MoP(0001) [P-6m2]/SiC(110) [F-43m] interface; ML-r²SCAN+rVV10 with HSE06 band edges (remark: this method failed a lab check); n-type Schottky barrier: 0.58 eV
W-Pd-Ag compound W₂Pd₃Ag (space group No. 25); ML-r2SCAN meta-GGA; shear modulus G: 93 GPa